Estimates, from a fitted model

For each compound: ML-estimated direct band gap [eV]; ML-estimated thermal conductivity κ [W m⁻¹ K⁻¹]; ML-estimated enthalpy of formation from the elements [eV per atom]; ML-estimated volume per atom [Å³/atom]; ML-estimated bulk modulus [GPa]
Pr4Te3O4 1.86 2.96 -2.8 22.3 74
Ba5Ge2Sb6 0.60 0.98 -0.9 36.6 33
Gd2ScSi2H3O10 6.16 2.35 -3.0 10.65 120
Li2PdC2 1.95 7.3 -0.10 13.61 53
Ge3As3Ir 1.11 5.5 -0.34 19.22 110
CdIn6Te10 [P3_221, trigonal] 1.25 0.88 -0.43 34.9 26
MoRe0.02Se1.98 1.43 27.5 -0.79 20.1 45
Al0.93Ga1.07O3 6.49 12.2 -2.8 9.41 220
CrRbSe2 1.88 1.82 -1.0 24.2 50
P3Ag2TeO6 3.54 1.16 -1.5 15.96 32
Ca0.52Sr0.48TiO3 3.92 3.40 -3.5 11.62 170
CaTiS3 1.03 1.00 -1.8 20.1 71
Rb4CdAg2BiBr11 2.87 0.294 -1.3 33.8 22
NaMnO4 2.43 2.72 -1.4 14.11 24